compound; symmetry; functional; visible transmittance T_vis at a film thickness of 10 nm [%]
calcium yttrium phosphide (CaY2P); R-3m; ML-r2SCAN+rVV10; 58
N2HfNi; P4/mmm; ML-DFT (r2SCAN); 48
Yb2Ti3Mn2BiSb4; P3m1; ML-DFT (r2SCAN); 28
HoRhBN; P4/nmm; ML-DFT (r2SCAN); 39
gold palladium arsenide (Au3Pd4As4); Immm; ML-DFT (r2SCAN); 26
Mo-Co-Rh compound MoCo2Rh; I-4m2; ML-DFT (r2SCAN); 9
ZrNbGeN; P-3m1; ML-DFT (r2SCAN); 22
MnPd3Au2; Cmmm; ML-DFT (r2SCAN); 23